Output of a DFT surrogate for known or invented materials:

[ML-DFT (r2SCAN)] AgInAu (P2/m): interband imaginary permittivity ε″ at 5 eV = 3.5
[ML-DFT (r2SCAN)] Ga2AlSc6 (Immm): E = 118 GPa
[ML-r²SCAN with HSE06 band edges] TaScCa2O6 (P21/c), Ca-on-Sc antisite, at the chemical potential limit most favorable to the defect (remark: further charges may be stable): formation energy at the VBM for charge state -1 = 2.7 eV
[ML-DFT (r2SCAN)] Pt8IrCuTi2 (R3): C_abs/V of a small sphere in water (400–700 nm) = 8.9 μm²/μm³